Output of a DFT surrogate (not calculations).

Formula; Space group; Case; Method; Remark; Result
Sr4Be4BiC3N7; Cm; at 300 K; ML-r²SCAN+rVV10; -; lattice thermal conductivity κ_l in the absence of isotopic disorder 2.77 W/m-K
monoclinic Y9Ga4SiAs3; Pc, no. 7; -; ML-optB86b-vdW; -; predicted band gap E_g 0.00 eV
tetragonal Ge3OsSe4S4; P-4m2, no. 115; -; ML-r2SCAN; -; m_e* 0.42 m0
cubic palladium; Fm-3m, no. 225; Si at infinite dilution; ML-r2SCAN; -; solution energy referenced to the solute's elemental chemical potential -1.83 eV
ThVSn3O10; Pc; carriers: electrons; ML-HSE06 with spin-orbit coupling where it matters, over all directions; -; m_e* 5.7 m0
tetragonal TiAlN2(001) [rock salt (100)]/hexagonal ZnTe(11-20) contact; -; -; ML-r²SCAN+rVV10 with HSE06 band edges; this method failed a lab check; electron injection barrier 0.75 eV
tetragonal YPO4(100)/cubic SiGe(110) stack; -; -; ML-r²SCAN+rVV10 with HSE06 band edges; -; VBO (film − the substrate) -4.68 eV
orthorhombic BaGa2Se4; Fddd, no. 70; antisite Ga on the Ba sublattice (Ga_{Ba}); ML-r²SCAN+rVV10 with HSE06 band edges; further charges may be stable; acceptor ionization energy (0/-1) 1.17 eV